compound, space group, case, method, remark, result
c-BN(001) contacted by Ca5Sb3, -, -, ML-r2SCAN meta-GGA, -, interface energy 3.48 J/m²
Ta2O5(100) on Sb(0001), -, -, ML-r2SCAN+rVV10, this method failed a lab check, work of separation 0.36 J/m²
Ca5Ge4, P41212, (102) surface, ML-r2SCAN meta-GGA, -, work function 3.02 eV
HgPo, No. 136, -, ML-r2SCAN meta-GGA, -, shear modulus 9.2 GPa